Surrogate-model predictions for possibly hypothetical materials (not first-principles results)

| crystal | symmetry | theory | remark | result |
|---|---|---|---|---|
| Nb₀.₄₉Ti₀.₂₉Zr₀.₂₂O₂.₂₄₅ glass | - | ML-r2SCAN+rVV10 | a learned potential made the glass | dens. 4.56 g cm⁻³ |
| Ca₅GeP₂(010) | No. 19 | ML-r2SCAN | - | VBM depth below vacuum 3.05 eV |
| ZnCdTl₂F₆ | No. 123 | ML-r2SCAN | - | electron band mass 0.51 m_e |
| Al₀.₇₄Sr₀.₁₁Si₀.₀₈Hf₀.₀₇O₁.₅₂ glass | - | ML-r2SCAN+rVV10 | a learned potential made the glass | dens. 3.76 g cm⁻³ |